Properties predicted by machine learning for known or invented materials (not first-principles results).

Compound & Symmetry & Method & Remark & Result \\
\hline
ThNb2O7 & P21/c & ML-HSE & - & estimated energy gap 4.44 eV \\
Cd$_{0.6875}$Zn$_{0.3125}$Se–Mg$_{0.75}$Hg$_{0.25}$Se heterointerface (substrate: GaP(001)) & - & ML-HSE06 + SOC & this method failed a lab check & valence band offset E$_v$(first layer) − E$_v$(second layer) 0.35 eV \\